Sn4As3/SiGe(001) contact / ML-r2SCAN with HSE06 band edges (remark: this method failed a lab check) / Schottky barrier height for electrons: 0.63 eV
CuZn/4H-SiC(0001) contact / ML-r2SCAN with HSE06 band edges (remark: this method failed a lab check) / Schottky barrier height for electrons: 1.51 eV
Hf5Si3/silicon(001) contact, with C segregated at the interface / ML-r2SCAN with HSE06 band edges (remark: this method failed a lab check) / Schottky barrier height for electrons: 0.31 eV
Au2Pb on SiGe(110) / ML-r2SCAN with HSE06 band edges (remark: this method failed a lab check) / Schottky barrier height for electrons: 0.85 eV
IrGa on CdTe(110) / ML-r2SCAN with HSE06 band edges (remark: this method failed a lab check) / Schottky barrier height for electrons: 0.19 eV
V3Pd/aluminum phosphide (110) contact / ML-r2SCAN with HSE06 band edges (remark: this method failed a lab check) / Schottky barrier height for electrons: 0.63 eV
yttrium diboride/InGaP2(001) contact / ML-r2SCAN with HSE06 band edges (remark: this method failed a lab check) / Schottky barrier height for electrons: 0.61 eV
niobium ditelluride/AlGaN2(0001) contact / ML-r2SCAN with HSE06 band edges (remark: this method failed a lab check) / Schottky barrier height for electrons: 0.94 eV
V3Rh/4H-SiC(000-1) contact / ML-r2SCAN with HSE06 band edges (remark: this method failed a lab check) / Schottky barrier height for electrons: 1.40 eV
ZrNi3/α-Ga2O3(0001) contact / ML-r2SCAN with HSE06 band edges (remark: this method failed a lab check) / Schottky barrier height for electrons: 0.32 eV
erbium monosilicide/O-terminated diamond(001) contact / ML-r2SCAN with HSE06 band edges (remark: this method failed a lab check; 4f levels left out) / Schottky barrier height for electrons: 3.50 eV
ZrGa2/gallium arsenide (001) contact / ML-r2SCAN with HSE06 band edges (remark: this method failed a lab check) / Schottky barrier height for electrons: 0.51 eV
NbPt2/N-terminated diamond(001) contact / ML-r2SCAN with HSE06 band edges (remark: this method failed a lab check) / Schottky barrier height for electrons: 3.40 eV
rhenium monosilicide/boron arsenide (001) contact / ML-r2SCAN with HSE06 band edges (remark: this method failed a lab check) / Schottky barrier height for electrons: 1.35 eV
HfNi2Ga/silicon(111) contact / ML-r2SCAN with HSE06 band edges (remark: this method failed a lab check) / Schottky barrier height for electrons: 0.43 eV
VNi2Ga on diamond(001) / ML-r2SCAN with HSE06 band edges (remark: this method failed a lab check) / Schottky barrier height for electrons: 4.12 eV
tantalum trialuminide/gallium phosphide (001) contact / ML-r2SCAN with HSE06 band edges (remark: this method failed a lab check) / Schottky barrier height for electrons: 0.98 eV
YGe/gallium nitride (10-10) contact / ML-r2SCAN with HSE06 band edges (remark: this method failed a lab check) / Schottky barrier height for electrons: 0.99 eV
ZrOs/O-terminated diamond(110) contact / ML-r2SCAN with HSE06 band edges (remark: this method failed a lab check) / Schottky barrier height for electrons: 3.57 eV
dimolybdenum boride/AlGaN2(10-10) contact / ML-r2SCAN with HSE06 band edges (remark: this method failed a lab check) / Schottky barrier height for electrons: 1.68 eV
palladium hydride/SiGe(001) contact / ML-r2SCAN with HSE06 band edges (remark: this method failed a lab check) / Schottky barrier height for electrons: 0.74 eV
iridium oxide/aluminum arsenide (001) contact / ML-r2SCAN with HSE06 band edges (remark: this method failed a lab check) / Schottky barrier height for electrons: 1.50 eV
Au2Bi/Ga2AsSb(110) contact / ML-r2SCAN with HSE06 band edges (remark: this method failed a lab check) / Schottky barrier height for electrons: 0.28 eV
Er on SiGe(110) / ML-r2SCAN with HSE06 band edges (remark: this method failed a lab check; 4f levels left out) / Schottky barrier height for electrons: 0.57 eV